Estimated by a model fitted to DFT

At the surrogate HSE06 hybrid DFT level, the In_Ti-C_Ti complex in rutile TiO2 in No. 136 shows an E_bind (isolated defects minus complex) for EF = Ev + Eg/2 of 0.29 eV.
According to ML-HSE06 hybrid DFT, the Li_i-Se_P complex in zinc-blende InP in No. 216 has an E_bind (isolated defects minus complex) for Se_P^• + Li_i^• → (Se_P-Li_i)^•• of -0.4 eV.